Machine-learning estimates, not calculations

surrogate r2SCAN+rVV10 gives P4/mbm Nb3B2(110) on Pm-3m LaZn(110) a separation work of 3.4 J/m^2.

surrogate r2SCAN+rVV10 gives Fd-3m MgRh2O4(100) on I4/mmm Ba2SnO4(001) a separation work of 1.7 J/m^2.

surrogate r2SCAN+rVV10 predicts that a tetragonal Hf2Si(001)/cubic CoSi2(111) junction has a separation work of 4.1 J/m^2.

surrogate r2SCAN+rVV10 predicts that Pnma IrGe(001) on Pca21 ZrO2(100) (remark: this method failed a lab check: work of separation) has a separation work of 1.1 J/m^2.

surrogate r2SCAN+rVV10 predicts that R-3c NaNO3(10-11) on I-42m Cu2ZnGeS4(001) has a separation work of 0.4 J/m^2.

surrogate r2SCAN+rVV10 gives a hexagonal NiSb(10-11)/rhombohedral Bi4Se3(0001) junction a separation work of 1.1 J/m^2.

surrogate r2SCAN+rVV10 predicts that CuAu(101) on NiGe(210) (MnP structure) (remark: this method has passed no lab check, and failed one on pairs that react) has an ideal work of separation (W_sep) of 2.2 J/m^2.

surrogate r2SCAN+rVV10 predicts that a chalcopyrite AgAlTe2(110)/tetragonal CuBSe2(110) junction has a separation work of 0.3 J/m^2.

surrogate r2SCAN+rVV10 gives a bcc Cs(110)/tetragonal MgH2(110) junction (remark: this method failed a lab check: work of separation) a separation work of 0.5 J/m^2.

surrogate r2SCAN+rVV10 gives P63/mmc Ta2GaC(0001) on Pm-3m Cu3Au(111) a separation work of 4.2 J/m^2.

surrogate r2SCAN+rVV10 gives a hexagonal Sr(0001)/trigonal V6C5(0001) junction a separation work of 2.2 J/m^2.

surrogate r2SCAN+rVV10 predicts that a cubic Mo3Si(110)/tetragonal MoB(001) junction has a separation work of 4.9 J/m^2.